amorphous SiO2/HfO2 with an oxide layer of P, at 3.6×10¹⁴ cations/cm² | ML-r2SCAN meta-GGA (remark: a learned potential made the glass; this method failed a lab check; the HfO2 is largely crystalline) | threshold voltage shift: -0.478 V
amorphous SiO2/HfO2 stack with an oxide layer whose cations are 50% sodium and 50% thulium | ML-r2SCAN meta-GGA (remark: a learned potential made the glass; this method failed a lab check; the HfO2 is largely crystalline) | threshold voltage shift: -1.033 V
amorphous SiO2/HfO2 stack with an oxide layer whose cations are 50% cesium and 50% thulium | ML-r2SCAN meta-GGA (remark: a learned potential made the glass; this method failed a lab check; the HfO2 is largely crystalline) | threshold voltage shift: -1.106 V
amorphous SiO2/HfO2 stack with an oxide layer whose cations are 75% europium and 25% barium | ML-r2SCAN meta-GGA (remark: a learned potential made the glass; this method failed a lab check; the HfO2 is largely crystalline) | threshold voltage shift: -0.707 V
amorphous SiO2/HfO2 stack with an oxide layer whose cations are 75% strontium and 25% zirconium | ML-r2SCAN meta-GGA (remark: a learned potential made the glass; this method failed a lab check; the HfO2 is largely crystalline) | threshold voltage shift: -0.946 V
amorphous SiO2/HfO2 stack with an oxide layer whose cations are 75% uranium and 25% dysprosium | ML-r2SCAN meta-GGA (remark: a learned potential made the glass; this method failed a lab check; the HfO2 is largely crystalline) | threshold voltage shift: -0.186 V
amorphous SiO2/HfO2 stack with an oxide layer whose cations are 75% neodymium and 25% tungsten | ML-r2SCAN meta-GGA (remark: a learned potential made the glass; this method failed a lab check; the HfO2 is largely crystalline) | threshold voltage shift: -0.427 V
amorphous SiO2/HfO2 stack with an oxide layer whose cations are 75% praseodymium and 25% silver | ML-r2SCAN meta-GGA (remark: a learned potential made the glass; this method failed a lab check; the HfO2 is largely crystalline) | threshold voltage shift: -0.795 V